Output of a DFT surrogate for materials that may not exist:

GaAs1−xSbx (x = 0.5)/In0.875Ga0.125As0.875P0.125 heterostructure on a (001) In0.875Al0.125As substrate by ML-HSE06 + spin-orbit coupling (remark: this method failed a lab check) → valence band lineup (GaAs0.5Sb0.5 measured from In0.875Ga0.125As0.875P0.125) 0.45 eV
In0.5Al0.125Ga0.375Sb/In0.1875Al0.75Ga0.0625As0.5Sb0.5 on InAs0.1875Sb0.8125(110) by ML-HSE06 + spin-orbit coupling (remark: this method failed a lab check) → valence band lineup (In0.5Al0.125Ga0.375Sb measured from In0.1875Al0.75Ga0.0625As0.5Sb0.5) 0.25 eV
In0.75Al0.1875Ga0.0625P/Zn0.5Cd0.5Se on InP(110) by ML-HSE06 + spin-orbit coupling (remark: this method failed a lab check) → valence band lineup (In0.75Al0.1875Ga0.0625P measured from Zn0.5Cd0.5Se) 0.40 eV
Al0.5625Ga0.4375As0.875Sb0.125/InxAl1−xAs (x = 0.125) heterostructure on a (001) AlAs substrate by ML-HSE06 + spin-orbit coupling (remark: this method failed a lab check) → valence band lineup (Al0.5625Ga0.4375As0.875Sb0.125 measured from In0.125Al0.875As) 0.38 eV